Within ML-r²SCAN, a crystalline Ti3HfN4/amorphous Al2O3 gate stack (remark: a learned potential made the glass) is found to have an unrelaxed W_ad of 1.37 J m-2.

amorphous Hf68Nb24Si8 oxide was studied in ML-r2SCAN+rVV10 (remark: a learned potential made the glass), where its modulus of elasticity in tension equals 122 GPa.

Within ML-r2SCAN+rVV10 with HSE06 band edges, a body-centered cubic Na(110)/hexagonal K3Sb(0001) stack (remark: this method failed a lab check) is found to have an n-type barrier height of -0.21 eV.

The (102) surface of Cd3ZnSe4 (I-42m) was studied in ML-RPBE, where its *CO adsorption energy ΔE from RPBE equals -0.16 eV.

Ti4Al9Ni3Ir4 (#11) was studied in ML-r²SCAN, where its plasma frequency ω_p equals 2.20 eV.

Within ML-r²SCAN, the Fe7Ge2 (2-1-11) surface (#189) is found to have a work function Φ of 4.48 eV.

Sr3Cu2Mg2As4 (#164) was studied in ML-r²SCAN, where its average electron effective mass equals 0.61 mₑ.

Within ML-r2SCAN+D3, non-crystalline Ge23As14Se63 (remark: a learned potential made the glass) is found to have a predicted electronic band gap ignoring tail states of 1.73 eV.

La7Ga6Ge9Sb3Rh12 (I4/mmm) was studied in ML-r²SCAN, where its G-modulus equals 52 GPa.

Cmcm Ta3N5(001) on R-3c NdAlO3(10-14) was studied in ML-r2SCAN+rVV10 with HSE06 band edges (remark: 4f levels left out), where its valence band offset ΔE_v (positive if lower in NdAlO3) equals 1.87 eV.

The point defect K_Ba in walstromite (BaCa2Si3O9) was studied in ML-DD-RSH-CAM (remark: further charges may be stable), where its (0/-) CTL above the VBM equals 2.49 eV.

Within ML-PBEsol, the Y3Co7B2 (11-20) surface (#194) is found to have a work function Φ of 3.77 eV.